{"formula": "NiPdAuIn", "sg": "Pmmm", "case": "(001) surface", "xc": "an ML model of the study of adsorption in HSE06+D4 (starting from r2SCAN's structures)", "H* adsorption energy ΔE_ads (hybrid DFT, HSE06+D4) [eV]": -0.51}
{"formula": "PbPtNd(11-21) surface", "sg": "P-62m", "xc": "an ML model of the study of adsorption in HSE06 (starting from r2SCAN+rVV10's structures)", "adsorption energy E_ads of CO calculated with the HSE06 hybrid functional [eV]": -1.17}